Calculated results with some random noise added

approximate HSE06 predicts that Mg on Al's site next to Mg on Al's site in rhombohedral LaAlO3 (space group R-3c) (remark: the host may rearrange around Mg_Al–Mg_Al(0)) has a stabilization energy of the pair in Mg_Al(0) + Mg_Al(0) → Mg_Al–Mg_Al(0) of 0.13 eV.
approximate r2SCAN gives the interstitial O atom in hcp Co an energy barrier for diffusion (excluding formation) (within the (0 0 1) plane) of 1.21 eV.